Estimates, from a fitted model

The ML-estimated energy gap exhibited by Cs₀.₄₅Rb₂.₅₅NaMo₂O₈ is 4.34 eV.